Formula  Space group  Theory  Ionic permittivity
CaAcAl3O7  P21  ML-r2SCAN  8.6
triclinic K₇Pr₇Cd₃Se₁₈  P1̄, no. 2  ML-r²SCAN and r²SCAN+rVV10  7.4
orthorhombic RbNiF₅  P2₁2₁2₁, no. 19  ML-r²SCAN+U and HSE06  2.59
monoclinic Na₂ZnSiS₄  P2₁, no. 4  ML-r2SCAN  4.27
trigonal LaAlIrO₆  P3̄1c, no. 163  ML-r²SCAN and HSE06  15.3
tetragonal Ca₈Mn₂CoSe₃O₈  I4/mmm, no. 139  ML-r²SCAN+U and HSE06  13.0
tetragonal Mg₂Ba₂Sb₂O  I4/mmm, no. 139  ML-r²SCAN and r²SCAN+rVV10  11.1
Sr2LaNbN4  Pmn21  ML-r2SCAN  8.0
triclinic CuC₃As₃H₄Cl  P1̄, no. 2  ML-r²SCAN and r²SCAN+rVV10  0.71
trigonal C₂NO₃F₃  P3̄m1, no. 164  ML-r²SCAN and r²SCAN+rVV10  1.14
orthorhombic Nb₃N₅  Cmcm, no. 63  ML-r2SCAN  38.8
cubic Mg₃SbN  Pm3̄m, no. 221  ML-r²SCAN and r²SCAN+rVV10  13.1